Surrogate-model predictions

{"compound": "Cu2HgSiTe4(001) with a BaHCl(101) overlayer", "method": "estimated r²SCAN+rVV10", "W_sep [J/m²]": 0.6}
{"compound": "Rh(001)/In2O3(11−20) (corundum structure) stack", "method": "estimated r²SCAN+rVV10", "remark": "this method failed a lab check: a work of adhesion's change between two substrates", "W_sep [J/m²]": 2}
{"compound": "Ti6O(10-10) with a Ta2AlC(0001) overlayer", "method": "estimated r²SCAN+rVV10", "W_sep [J/m²]": 4.4}
{"compound": "BaBr2(101) with a hexagonal BN(0001) overlayer", "method": "estimated r²SCAN+rVV10", "W_sep [J/m²]": 0.2}
{"compound": "Ca4P2O(001) with a Ti3B4(001) overlayer", "method": "estimated r²SCAN+rVV10", "remark": "this method failed a lab check: work of separation", "W_sep [J/m²]": 1.2}
{"compound": "CaMg2Bi2(0001) with a rhombohedral MoS2(0001) overlayer", "method": "estimated r²SCAN+rVV10", "W_sep [J/m²]": 0.4}
{"compound": "KTbS2(10-14) with an AlAs(110) overlayer", "method": "estimated r²SCAN+rVV10", "W_sep [J/m²]": 0.7}
{"compound": "Mg(0001) with an YRh2(111) overlayer", "method": "estimated r²SCAN+rVV10", "W_sep [J/m²]": 2.4}
{"compound": "InP(100) with a Sb2Se3(100) overlayer", "method": "estimated r²SCAN+rVV10", "W_sep [J/m²]": 0.4}
{"compound": "Pd2Si(11-21) with a LaRh2(111) overlayer", "method": "estimated r²SCAN+rVV10", "W_sep [J/m²]": 3.1}
{"compound": "cubic ZnS(110) with a Pt3Ge(211) overlayer", "method": "estimated r²SCAN+rVV10", "remark": "this method failed a lab check: work of separation", "W_sep [J/m²]": 1.3}
{"compound": "Pt(001)/YF3(111) (β-YF3 type) stack", "method": "estimated r²SCAN+rVV10", "remark": "this method failed a lab check: a work of adhesion's change between two substrates", "W_sep [J/m²]": 0.6}
{"compound": "HfSiO4(100) with a Sm2O2Te(101) overlayer", "method": "estimated r²SCAN+rVV10", "W_sep [J/m²]": 1.1}
{"compound": "NaYS2(10-14) with a LaSe(100) overlayer", "method": "estimated r²SCAN+rVV10", "remark": "this method failed a lab check: work of separation", "W_sep [J/m²]": 0.6}
{"compound": "CdTe(110) with a TiIr3(100) overlayer", "method": "estimated r²SCAN+rVV10", "remark": "this method failed a lab check: work of separation", "W_sep [J/m²]": 2.3}
{"compound": "ThN(111) with a PrCd(111) overlayer", "method": "estimated r²SCAN+rVV10", "W_sep [J/m²]": 2}